formula  symmetry  theory  static dielectric constant
Al$_4$GeS$_4$  Pa$\bar{3}$, no. 205  ML-r²SCAN  9
PrP5  P21/m  ML-r²SCAN  14
Ba$_2$CrNbO$_6$  R$\bar{3}$m, no. 166  ML-PBEsol+U  32
Li2HfPbCF12  R-3m  ML-r²SCAN  12
BaGa2O4  Cc  ML-r²SCAN  11
H$_{37}$C$_{18}$N$_5$O$_5$  P6$_3$, no. 173  ML-r²SCAN  3.9
Ca2Al3O6F  P-1  ML-r²SCAN and r²SCAN+rVV10  8
FePO$_4$·H$_2$O  C2/c, no. 15  ML-r²SCAN+U and HSE06  9
SrSn4O9  Pmmn  ML-r²SCANh  13
Fe$_2$CrO$_2$(BO$_3$)  Pbam, no. 55  ML-r²SCAN+U and HSE06  10
Cs$_2$SiP$_2$  Ibam, no. 72  ML-r²SCAN and r²SCAN+rVV10  10
Ti2OsO6  C2/c  ML-HSE06  46
B$_2$PtPbC$_4$Se$_4$O$_{20}$  P$\bar{1}$, no. 2  ML-r²SCAN and r²SCAN+rVV10  7
ZnAl2SiN4  I-42m  ML-r²SCANh  8
Na2NiCrF7  Imma  ML-r²SCAN+U and HSE06  6.2
ScAuSn  F$\bar{4}$3m, no. 216  ML-r²SCAN  21
Ta4Ni5Sn5  I-4  ML-r²SCAN  27
Zr$_3$GeO$_8$  I$\bar{4}$2m, no. 121  ML-HSE06  22
ZrSb2S4  Cm  ML-r²SCAN and PBEsol+U  42
Mg$_3$S$_5$  P1, no. 1  ML-r²SCAN+U and PBEsol+U  10
MgScGaO$_4$  Imma, no. 74  ML-r²SCAN  12
Cr(OH)2·H2O  R3  ML-r²SCAN  7
Si(PO$_4$)F  Pnma, no. 62  ML-r²SCAN  5.6
ScGaO$_3$  Pna2$_1$, no. 33  ML-r²SCAN+rVV10  17
Fe2HgTlS4  I222  ML-r²SCAN  21
lanthanum borate  R$\bar{3}$c, no. 167  ML-r²SCAN and HSE06  17
potassium hexafluoroplatinate(IV)  P$\bar{3}$m1, no. 164  ML-r²SCAN  5.9
BaHf(PO$_4$)$_2$  C2/m, no. 12  ML-r²SCAN and HSE06  12
Ca$_3$Y$_4$O$_9$  R3, no. 146  ML-r²SCAN  17
Ca$_3$Al$_4$Ga$_2$S$_4$O$_8$  P4$_1$22, no. 91  ML-HSE06  10
BeSi$_4$O$_9$  Ccc2, no. 37  ML-r²SCAN  4.0
Na$_4$Zn$_2$TiSnO$_8$  P$\bar{1}$, no. 2  ML-r²SCAN+U, with HSE06's ε∞  14